Estimated by a model fitted to DFT

## wurtzite GaN, complex of Mn replacing a Ga atom and a Na atom occupying a Ga site
ML-HSE06 results
defect-pair binding energy for Mn_Ga(0) + Na_Ga(-2) → Mn_Ga–Na_Ga(-2): 0.42 eV

## β-Ga2O3, C on O's site next to W on Ga's site
estimated HSE06 results
binding energy for C_O(0) + W_Ga(0) → C_O–W_Ga(0): 1.54 eV

## zinc-blende SiC, single Ni interstitial as a nearest neighbour of substitutional Se on the C site
ML-predicted HSE06 results
binding energy (positive if they attract) (between neutral defects): 0.07 eV

## α-quartz SiO2 (space group P3221), nearest-neighbor pair of a vacancy on the silicon site and a carbon atom occupying an oxygen site
surrogate HSE06 results
equilibrium binding energy at the valence band's top: 10.2 eV